Output of a DFT surrogate for possibly hypothetical materials (not simulated directly):

monoclinic Dy1 Fe24 Ga6 Sn3 Zn18 (space group P2_1/c) / ML-r2SCAN / plasma frequency: 2.87 eV
(NH4)2Zn2As6Te18·8H2O (space group P-1) / ML-r²SCAN+rVV10 / bulk modulus: 17.1 GPa